Rough figures, taken from calculations and perturbed at random.

The value we adopt for the approximate DFT (r2SCAN) (0/-) CTL above the VBM of a substitutional Sn impurity paired with a substitutional N impurity in C (Fd-3m, no. 227) is 3.75 eV.
The association energy (> 0 is attractive) for E_F at the CBM that approximate hybrid DFT (HSE06) assigns to H at an interstitial site paired with Ge on the Ga site in beta-Ga2O3 is about 0.19 eV.
For Li on the Ga site paired with C on the N site in wurtzite GaN (P63mc, no. 186) (remark: C_N–Li_Ga can rearrange into a lower defect), the approximate DFT (r2SCAN) association energy (> 0 is attractive) for C_N (q = -1) + Li_Ga (q = -1) → (C_N-Li_Ga) (q = -2) is about 0.66 eV.
What does approximate r2SCAN with HSE06 band edges give for the electron barrier height of the diamond(001)–Nb3In interface (remark: this method failed its lab check)? about 4.01 eV.
Based on approximate DFT (r2SCAN), the ΔE (substituting for Ge in Si0.75Ge0.25 atomic layer 2, relative to the main interface site) for nitrogen occupying Ge or Si lattice sites at the interface of Si0.75Ge0.25 on (001)-oriented silicon (impurity sheet density 1.69×10¹⁴ cm⁻²) (remark: another sort of site lies lower; the alloy is an ordered stand-in; a nearly equal site gives another shift) is estimated at 0.01 eV.
Approximate r2SCAN+rVV10 with HSE06 band edges | ZrNCl on MoS2 (remark: this method failed a lab check: barrier for holes) | barrier height for holes going from MoS2 to ZrNCl | about 1.4 eV
Checked the approximate hybrid DFT (HSE06) impurity segregation energy (interface minus bulk Si0.75Ge0.25) for Cu_i at the Si0.75Ge0.25/Si(110) heterointerface (impurity sheet density 1.19×10¹⁴ cm⁻²) (remark: the alloy is an ordered stand-in) and got 0.00 eV.
In this work, the metastable (3+/2+) CTL above the VBM for H at an interstitial site paired with C on the O site in alpha-Al2O3 (R-3c, no. 167) at the approximate DFT (r2SCAN) level is about 1.16 eV.
For a system consisting of a missing Cd atom paired with P on the Te site in sphalerite-type CdTe (remark: the host may rearrange around P_Te–v_Cd(+1); the host may rearrange around P_Te–v_Cd(-1); P_Te–v_Cd can rearrange into a lower defect), the approximate hybrid DFT (HSE06) (+/-) CTL below the CBM is 0.69 eV.
At the approximate DFT (r2SCAN) level, the unrelaxed W_sep for a crystalline Ti3MoN4/amorphous Al2O3 stack, interfacial oxygen 7 nm⁻² (remark: a learned potential made the glass) is 3.5 J m⁻².
For the metastable (5+/4+) CTL above the VBM of C on the O site paired with Al on the In site in bixbyite In2O3, approximate hybrid DFT (HSE06) yields 1.50 eV.
The approximate r2SCAN with HSE06 band edges hole barrier height for C49-TiSi2 on Si(110), with segregated La (remark: this method failed its lab check) is about 0.17 eV.
The metastable (2-/3-) CTL below the CBM for Al on Hf's site next to a vacancy of O in HfO2 (Pca21), according to approximate hybrid DFT (HSE06), is about 0.27 eV.
As for cuprite Cu2O(110)/tetragonal SnF4(001), the work per unit area to separate the interface into two free surfaces with approximate r2SCAN+rVV10 comes out at about 0.52 J m⁻².
Result for As on C's site next to O on C's site in C (Fd-3m) (remark: As_C–O_C(0) has rearranged away from the named sites), approximate hybrid DFT (HSE06) level, association energy (> 0 is attractive) for neutral defects: 4.26 eV.
